{"compound": "amorphous Nb39Si43N12O6 (at.%, mass density 2.137 g cm⁻³)", "method": "ML-r²SCAN+rVV10", "remark": "a learned potential made the glass", "Young's modulus (Y) [GPa]": 152}